Machine-learning estimates, not calculations

1. HfSiO4, Ge_int carrying total charge -2, zircon-type: surrogate r2SCAN energy barrier for diffusion (excluding formation) 0.84 eV
2. InGaZnO4 (P2/m), Fe on Ga's site next to interstitial H, an ordered alloy: estimated HSE06 fixed-charge binding energy (q = +2) -0.23 eV
3. 3C-SiC, one Cl atom in place of a host C atom and one Cr atom in place of a host Si atom on neighbouring sites: surrogate HSE06 (remark: shallow levels aren't counted) transition level for +2/+1 relative to the VBM 1.75 eV
4. bixbyite In2O3, C_In-Ca_In complex: ML-estimated HSE06 binding energy in the neutral charge state 2.96 eV
5. BN (F-43m), La on B's site next to W on B's site: ML-HSE06 (remark: shallow levels aren't counted) ε(0/-1) − E_V 4.93 eV
6. zinc-blende GaAs (F-43m), C on Ga's site next to Zn on Ga's site: surrogate HSE06 binding energy in the neutral charge state 1.69 eV
7. quartz (SiO2) (P3221), Sn on Si's site next to a vacancy of Si: ML-estimated HSE06 (remark: shallow levels aren't counted) energy of the 0/-1 transition above the valence band top 3.19 eV
8. cuprite Cu2O, substitutional Ge on the Cu site paired with Si on the O sublattice at nearest-neighbour distance: surrogate HSE06 (remark: shallow levels aren't counted) ε(+1/0) − E_V 1.55 eV
9. MgO (Fm-3m), bromine at an oxygen site paired with lithium at a magnesium site: estimated HSE06 reaction energy gain for Br_O(+2) + Li_Mg(0) → Br_O–Li_Mg(+2) 1.54 eV
10. silicon, As on the Si sublattice directly beside one Fe atom in an interstitial position: ML-estimated HSE06 complex binding energy, As_Si(+1) + Fe_i(0) → As_Si–Fe_i(+1) -0.01 eV
11. GaN (P63mc), +4 state of Ru atom at an interstitial site, wurtzite: ML-r2SCAN activation energy for migration 2.15 eV
12. baddeleyite (ZrO2), interstitial Na atom with substitutional Hf on the Zr site as its nearest neighbour: ML-estimated HSE06 (remark: shallow levels aren't counted) transition level for +1/-1 relative to the VBM 5.1 eV
13. GeO2 (P3121), mobile interstitial Lu carrying total charge +1, α-quartz: ML-HSE06 hopping barrier for long-range diffusion 1.25 eV
14. ZnTe (F-43m), N_Te substitutional defect directly beside substitutional Ge on the Zn site: ML-HSE06 (remark: shallow levels aren't counted) ε(+1/-1) above the valence band maximum 1.11 eV
15. tetragonal SrTiO3, first-neighbour pair formed by one Ni atom in place of a host Sr atom and a single Ag atom replacing Ti: estimated HSE06 binding energy with the Fermi level at the conduction band's bottom 0.09 eV
16. diamond, S on C's site next to interstitial Na: surrogate HSE06 (remark: shallow levels aren't counted) ε(+1/0) − E_V 3.59 eV